A fitted model's guesses for possibly hypothetical materials:

When largely disordered Lu3Hf on top of a-Al2O3, interfacial oxygen 2 nm⁻² is calculated with ML-r²SCAN (remark: a learned potential made the glass), the work of separation W_sep without relaxation is 4.53 J/m².